| formula | symmetry | functional | C66 [GPa] |
|---|---|---|---|
| tetragonal Sr2Sn4ZnGe3 | P-4m2 | ML-r2SCAN | 11.2 |